Approximate values from a learned model for real and hypothetical materials

[ML-r²SCAN+rVV10] La₃K₂CsS₆ in R3̄m: bulk modulus K = 41.2 GPa
[ML-r²SCAN+rVV10] VHf₂O₆ in P4₂/mnm: bulk modulus K = 232 GPa
[ML-r2SCAN] Pt₄Ir₄Ag₅Sc₄Mg₅ in P2/m: bulk modulus K = 126 GPa
[ML-r²SCAN+rVV10] F₃B₅As₆ in I4̄3m: bulk modulus K = 55 GPa